Properties predicted by machine learning for real and hypothetical materials (not simulated directly):

Rb3HoP2S8 [No. 64] was studied in ML-r2SCAN+rVV10, where its valence band DOS mass equals 3.00 m₀. CrRhF6 [No. 163] was studied in ML-r²SCAN, where its valence band DOS mass equals 13.4 m₀. Within ML-r²SCAN, K2AuSb [No. 63] is found to have a valence band DOS mass of 2.62 m₀. Cs6HBr5 [No. 12] was studied in ML-r2SCAN+rVV10, where its valence band DOS mass equals 15.8 m₀. calcium stannate [No. 62] was studied in ML-r²SCAN, where its valence band DOS mass equals 7.0 m₀. LaSnSbO6 [No. 149] was studied in ML-r²SCAN, where its valence band DOS mass equals 11.9 m₀. Mn2(HNpO3)F2 [Pnma] was studied in ML-r2SCAN+U, where its valence band DOS mass equals 13.2 m₀. NaRh(SO4)2 [No. 12] was studied in ML-r2SCAN+rVV10, where its valence band DOS mass equals 7.3 m₀. Within ML-r2SCAN+rVV10, C26H46O4 [P-1] is found to have a valence band DOS mass of 9.1 m₀. Within ML-r²SCAN, Ca2CuW2O8 [Immm] is found to have a valence band DOS mass of 6.3 m₀. TlUH2Cl8 [No. 2] was studied in ML-r2SCAN+rVV10, where its valence band DOS mass equals 24.7 m₀. N14H14V [Cc] was studied in ML-r2SCAN+rVV10, where its valence band DOS mass equals 14.2 m₀. cesium pentafluoroaluminate [No. 123] was studied in ML-r²SCAN, where its valence band DOS mass equals 11.4 m₀. Within ML-r²SCAN, Cs5SiBiAs2 [No. 11] is found to have a valence band DOS mass of 2.23 m₀. C16H12INO [No. 12] was studied in ML-r2SCAN+rVV10, where its valence band DOS mass equals 7.2 m₀. V2Ge4O11 [No. 2] was studied in ML-r2SCAN+U, where its valence band DOS mass equals 12.5 m₀.